rhombohedral HgGa4As4Se in R3m, germanium dopant on an arsenic site / ML-r²SCAN+rVV10 with HSE06 band edges (remark: further charges may be stable) / (0/−1) defect level above the top of the valence band 0.0 eV
GeS2 in P42/nmc, B on Ge's site / ML-r²SCAN+rVV10 with HSE06 band edges (remark: further charges may be stable) / (0/−1) defect level above the top of the valence band 0.8 eV
orthorhombic calcium selenogallate in Fddd, vacant selenium site / ML-DD-RSH-CAM (remark: further charges may be stable) / (0/−1) defect level above the top of the valence band 2.7 eV
BeAlIn3P6 in P2/m, P on Al's site / ML-r²SCAN with HSE06 band edges (remark: further charges may be stable) / (0/−1) defect level above the top of the valence band 1.2 eV
triclinic K4PoO4 in P-1, cobalt dopant on a potassium site / ML-r²SCAN with HSE06 band edges (remark: further charges may be stable) / (0/−1) defect level above the top of the valence band 3.2 eV
triclinic zinc hexafluoroantimonate in P-1, vacant fluorine site / ML-r²SCAN+rVV10 with HSE06 band edges (remark: further charges may be stable) / (0/−1) defect level above the top of the valence band 5.0 eV
tetragonal BaGaAlTe4 in P4/nbm, potassium dopant on a barium site / ML-DD-RSH-CAM (remark: further charges may be stable) / (0/−1) defect level above the top of the valence band 0.1 eV
hexagonal WMoSe4 in P-6m2, niobium dopant on a tungsten site / ML-r²SCAN+rVV10 with HSE06 band edges (remark: further charges may be stable) / (0/−1) defect level above the top of the valence band 0.1 eV
MgGeS2 in R-3m, N on S's site / ML-DFT-HSE06 (remark: further charges may be stable) / (0/−1) defect level above the top of the valence band 0.0 eV
orthorhombic Nb2Pd3Se8 in Pbam, arsenic dopant on a selenium site / ML-DFT-HSE06 (remark: further charges may be stable) / (0/−1) defect level above the top of the valence band 0.4 eV
orthorhombic BaB2Se4 in Cccm, hydrogen interstitial / ML-r²SCAN+rVV10 with HSE06 band edges (remark: further charges may be stable) / (0/−1) defect level above the top of the valence band 1.3 eV
tetragonal CdZnTe2 in I-42d, lithium dopant on a cadmium site / ML-r²SCAN+rVV10 with HSE06 band edges (remark: further charges may be stable) / (0/−1) defect level above the top of the valence band 0.0 eV
GeSb2Te4 in R3m, Ni on Ge's site / ML-DFT-HSE06 (remark: further charges may be stable) / (0/−1) defect level above the top of the valence band 0.2 eV
triclinic Li4WO5 in P-1, vacant lithium site / ML-r²SCAN with HSE06 band edges (remark: further charges may be stable) / (0/−1) defect level above the top of the valence band 1.4 eV
MgO in Fm-3m, N on O's site / ML-DFT-HSE06 (remark: further charges may be stable) / (0/−1) defect level above the top of the valence band 2.5 eV
orthorhombic AlAsTe in Pca21, vacant arsenic site / ML-DFT-HSE06 (remark: further charges may be stable) / (0/−1) defect level above the top of the valence band 0.6 eV
monoclinic ZnBe2Se3 in Cc, indium dopant on a zinc site / ML-r²SCAN with HSE06 band edges (remark: further charges may be stable) / (0/−1) defect level above the top of the valence band 2.9 eV
Y3IrO6 in R-3, Au on Y's site / ML-r²SCAN with HSE06 band edges (remark: further charges may be stable) / (0/−1) defect level above the top of the valence band 1.0 eV
Na2S2O7 in P-1, interstitial O / ML-DFT-HSE06 (remark: further charges may be stable) / (0/−1) defect level above the top of the valence band 3.0 eV
cubic hafnium pyrovanadate in Pa-3, iron dopant on a hafnium site / ML-r²SCAN with HSE06 band edges (remark: further charges may be stable) / (0/−1) defect level above the top of the valence band 1.5 eV
tetragonal Cu2InAlTe4 in I-42m, magnesium dopant on an indium site / ML-r²SCAN+rVV10 with HSE06 band edges (remark: further charges may be stable) / (0/−1) defect level above the top of the valence band 0.0 eV
monoclinic Sr3Sc2S6 in C2/c, phosphorus dopant on a sulfur site / ML-r²SCAN with HSE06 band edges (remark: further charges may be stable) / (0/−1) defect level above the top of the valence band 1.0 eV
orthorhombic CsTaB2O6 in Pmn21, tungsten dopant on a tantalum site / ML-r²SCAN with HSE06 band edges (remark: further charges may be stable) / (0/−1) defect level above the top of the valence band 4.3 eV
tetragonal Be2TeS in I-42d, phosphorus dopant on a sulfur site / ML-r²SCAN with HSE06 band edges (remark: further charges may be stable) / (0/−1) defect level above the top of the valence band 0.8 eV